Summary
LiPN₁.₇O₀.₃
ML-estimated Poisson's ratio: 0.20